Machine-learning estimates, not calculations

* Fm-3m Ir(110)/I4/mcm Mo5Si3(100) interface: ML-predicted r2SCAN+rVV10 work of separation W_sep 5.47 J/m^2
* P4/nmm InBi(001)/Fm-3m ZrN(100) interface: ML-predicted r2SCAN+rVV10 work of separation W_sep 1.03 J/m^2
* Imma Zn2SnO4(101) [spinel (111)] on Pnma BaCO3(001): ML-predicted r2SCAN+rVV10 work of separation W_sep 1.39 J/m^2
* P31c Ge3N4(10-10)/Pnma LaLuO3(100) interface: ML-predicted r2SCAN+rVV10 work of separation W_sep 2.26 J/m^2
* P6_3mc InN(0001)A/Pnma BaH2(001) interface: ML-predicted r2SCAN+rVV10 work of separation W_sep 1.3 J/m^2
* Fm-3m Al(110) on Fd-3m YPt2(100): ML-predicted r2SCAN+rVV10 work of separation W_sep 3.57 J/m^2
* P2_1/c Pd7Se2(10-1)/I4_1/a SrMoO4(001) interface: ML-predicted r2SCAN+rVV10 (remark: this method failed a lab check: work of separation) work of separation W_sep 0.76 J/m^2
* I4/mcm Zr2Ni(110)/I4/mcm Ir3Si(101) interface: ML-predicted r2SCAN+rVV10 work of separation W_sep 5.68 J/m^2
* I4/mmm TiAl3(001)/P6_3/mcm Ti5Si3(0001) interface: ML-predicted r2SCAN+rVV10 work of separation W_sep 3.34 J/m^2
* Pnma LaCrO3(100)/Cmc2_1 HfGeTe4(010) interface: ML-predicted r2SCAN+rVV10 work of separation W_sep 0.44 J/m^2
* P63/mmc Ti2GaN(0001) on P-6m2 LiPd(0001): ML-predicted r2SCAN+rVV10 work of separation W_sep 4.45 J/m^2
* Fm-3m Cu(100) on Pnma Ni2Si(101): ML-predicted r2SCAN+rVV10 work of separation W_sep 3.5 J/m^2
* I-4 Ni3P(100) on Fm-3m LiI(100): ML-predicted r2SCAN+rVV10 (remark: this method failed a lab check: work of separation) work of separation W_sep 0.99 J/m^2
* Cd(0001)/LaGaO3(100) interface: ML-predicted r2SCAN+rVV10 (remark: this method failed a lab check: a work of adhesion's change between two substrates) work of separation W_sep 0.66 J/m^2
* Fm-3m PbSe(100)/P6_3/mmc BN(0001) interface: ML-predicted r2SCAN+rVV10 work of separation W_sep 0.34 J/m^2
* F-43m NiMnSb(111)/I-4 BAsO4(100) interface: ML-predicted r2SCAN+rVV10 (remark: this method failed a lab check: work of separation) work of separation W_sep 1.81 J/m^2
* Pm-3n Nb3Sn(111)/Fm-3m CeO2(111) interface: ML-predicted r2SCAN+rVV10 (remark: this method failed a lab check: work of separation) work of separation W_sep 2.32 J/m^2
* P6/mmm ScB2(10-11)/R-3m Bi2Te3(0001) interface: ML-predicted r2SCAN+rVV10 (remark: this method failed a lab check: work of separation) work of separation W_sep 0.91 J/m^2
* Pnma Sr3GeO(100)/Fm-3m K2SnCl6(110) interface: ML-predicted r2SCAN+rVV10 work of separation W_sep 1.42 J/m^2
* F-43m SiC(110)/F-43m GaSb(110) interface: ML-predicted r2SCAN+rVV10 work of separation W_sep 1.84 J/m^2
* Fd-3m LaMg2(110) on Im-3m V(110): ML-predicted r2SCAN+rVV10 work of separation W_sep 2.63 J/m^2
* F-43m SiC(111)B/Pmc2_1 AlGaN2(010) [wurtzite (10-10)] interface: ML-predicted r2SCAN+rVV10 work of separation W_sep 3 J/m^2
* P6_3/mmc CuScO2(11-20)/R-3m SrCN2(01-12) interface: ML-predicted r2SCAN+rVV10 work of separation W_sep 1.22 J/m^2
* Imma BaAg2(011)/Pm-3m FeNi3(100) interface: ML-predicted r2SCAN+rVV10 work of separation W_sep 2.14 J/m^2
* P4/mmm TiAlN2(001) [rock salt (100)] on P4/mmm PdHg(101): ML-predicted r2SCAN+rVV10 work of separation W_sep 2.28 J/m^2
* Ga(010) on Mo-ended Mo3Si(110) (A15 structure): ML-predicted r2SCAN+rVV10 (remark: this method has passed no lab check, and failed one on pairs that react) work of separation W_sep 4.3 J/m^2
* Fm-3m Pt(100)/Fm-3m RbCl(110) interface: ML-predicted r2SCAN+rVV10 (remark: this method failed a lab check: work of separation) work of separation W_sep 0.6 J/m^2
* Pnnm Pd2B(010)/Pnma Sb2S3(100) interface: ML-predicted r2SCAN+rVV10 (remark: this method failed a lab check: work of separation) work of separation W_sep 0.98 J/m^2
* AgMg(110)/corundum-type Al2O3(01−12) interface: ML-predicted r2SCAN+rVV10 (remark: this method failed a lab check: a work of adhesion's change between two substrates) work of separation W_sep 1.19 J/m^2
* Fm-3m Pd(111)/P6/mmm YGa2(0001) interface: ML-predicted r2SCAN+rVV10 work of separation W_sep 4.15 J/m^2
* P6_3/mmc MnAs(10-10)/Fm-3m PbS(111) interface: ML-predicted r2SCAN+rVV10 (remark: this method failed a lab check: work of separation) work of separation W_sep 0.38 J/m^2
* F-43m GaAs(110)/Imma Ca3GeO(121) interface: ML-predicted r2SCAN+rVV10 work of separation W_sep 1.13 J/m^2